| crystal | symmetry | system | theory | formation energy E_f [eV] |
|---|---|---|---|---|
| Ru3Ag | Pm-3m, cubic | neutral Ag monovacancy, silver chemical potential at its upper limit | ML-r2SCAN | 1.0 |
| thorium digermanide | Cmmm, orthorhombic | neutral Th monovacancy, thorium chemical potential at its upper limit | ML-r2SCAN | 3.9 |
| Pt3Sn | Pm-3m | neutral Sn vacancy, Sn-rich | ML-r2SCAN | 2.3 |
| Ge3N4 | I-42m | neutral N vacancy, N-rich | ML-r2SCAN | 2.4 |
| Y6Bi2O6Te | I4/mmm, tetragonal | neutral O monovacancy, oxygen chemical potential at its upper limit | ML-r2SCAN | 6.2 |
| Mo3Fe2ZnN | Fd-3m, cubic | neutral N monovacancy, nitrogen chemical potential at its upper limit | ML-r2SCAN | 2.3 |
| Sc3Ag4Sn4 | P-31m, trigonal | neutral Sc monovacancy, scandium chemical potential at its upper limit | ML-r2SCAN | 2.2 |
| K2Li4UO6 | P-3m1, trigonal | neutral O monovacancy, oxygen chemical potential at its upper limit | ML-r2SCAN | 5.2 |
| Y5Al3Ga4B4 | Pnma, orthorhombic | neutral Y monovacancy, yttrium chemical potential at its upper limit | ML-r2SCAN | 3.4 |
| MgCd3Se4 | P-43m, cubic | neutral Cd monovacancy, cadmium chemical potential at its upper limit | ML-r2SCAN+rVV10 | 4.0 |
| Cd2SeS | I-42d, tetragonal | neutral Se monovacancy, selenium chemical potential at its upper limit | ML-r2SCAN | 3.0 |
| Sr3CaAgBi2Sb2Au3 | I4/mmm | neutral Ag vacancy, Ag-rich | ML-r2SCAN+rVV10 | 0.3 |
| ScMn6Si2Pt4 | P6/mmm, hexagonal | neutral Si monovacancy, silicon chemical potential at its upper limit | ML-r2SCAN | 2.2 |
| Bi2ZnO4 | P21/c | neutral Bi vacancy, Bi-rich | ML-r2SCAN | 5.3 |
| Mg3In | P6_3/mmc, hexagonal | neutral Mg monovacancy, magnesium chemical potential at its upper limit | ML-r2SCAN | 0.4 |
| Ca6Sc7O16 | I-43d, cubic | neutral O monovacancy, oxygen chemical potential at its upper limit | ML-r2SCAN | 6.6 |
| Ag7PS6 | P213 | neutral Ag vacancy, Ag-rich | ML-r2SCAN | 0.8 |
| C10H6OS2 | P212121 | neutral O vacancy, O-rich | ML-r2SCAN | 3.0 |
| Ag2Zn2O3 | I41/amd | neutral O vacancy, O-rich | ML-r2SCAN | 2.3 |
| alpha-BaHf(PO4)2 | - | neutral Hf monovacancy, hafnium chemical potential at its upper limit | ML-r2SCAN | 16.5 |
| Sc5Se4 | I4/m, tetragonal | neutral Sc monovacancy, scandium chemical potential at its upper limit | ML-r2SCAN | 0.4 |
| Ta3TiN | Pm-3m, cubic | neutral Ta monovacancy, tantalum chemical potential at its upper limit | ML-r2SCAN | 2.3 |
| Ca4SnO5 | P2/m, monoclinic | neutral O monovacancy, oxygen chemical potential at its upper limit | ML-r2SCAN | 5.6 |
| nickel(II) molybdate | C2/m, monoclinic | neutral O monovacancy, oxygen chemical potential at its upper limit | ML-r2SCAN | 4.2 |
| Sr2InO4 | P2_1/c, monoclinic | neutral O monovacancy, oxygen chemical potential at its upper limit | ML-r2SCAN+U | 0.9 |
| NbW3Mo2 | C2/m, monoclinic | neutral Mo monovacancy, molybdenum chemical potential at its upper limit | ML-r2SCAN | 3.6 |
| ScCoSi | Pnma | neutral Si vacancy, Si-rich | ML-r2SCAN | 3.9 |
| LuAg2Mo3Se2Cl4 | P212121 | neutral Cl vacancy, Cl-rich | ML-r2SCANh | 3.5 |
| HgAl4Te3 | P2/c, monoclinic | neutral Al monovacancy, aluminum chemical potential at its upper limit | ML-r2SCAN+rVV10 | 0.4 |
| barium metaniobate | Pbam, orthorhombic | neutral Ba monovacancy, barium chemical potential at its upper limit | ML-r2SCAN | 10.5 |
| La2ZnSi | P2_1/m, monoclinic | neutral Si monovacancy, silicon chemical potential at its upper limit | ML-r2SCAN | 2.4 |
| Ta2NiB2 | Immm | neutral B vacancy, B-rich | ML-r2SCAN | 2.7 |